# ML estimates (not first-principles results)

Compound	Symmetry	Method	Remark	ω_max(Γ) [cm^-1]
orthorhombic Rb2InSbO5	Imma, #74	ML-DFT (r2SCAN)	without LO-TO splitting	751
triclinic strontium iron molybdenum oxide Sr5FeMo4O15	P1, #1	ML-DFT (r2SCAN)	without LO-TO splitting	782
tetragonal NaGaGeO4	I-4, #82	ML-PBEsol+U	without LO-TO splitting	817
GeTeS	P1	ML-r2SCAN+rVV10	without LO-TO splitting	377
cubic barium scandium titanium oxide Ba2Sc2Ti4O13	Fm-3m, #225	ML-DFT (r2SCAN)	without LO-TO splitting	800
tetragonal zinc gold oxide Zn2Au2O3	I41/amd, #141	ML-DFT (r2SCAN)	without LO-TO splitting	646
C11H6O3	C2/c	ML-DFT (r2SCAN)	without LO-TO splitting	3134
hexagonal Ba2CuTeO6	P63/m, #176	ML-DFT (r2SCAN)	without LO-TO splitting	714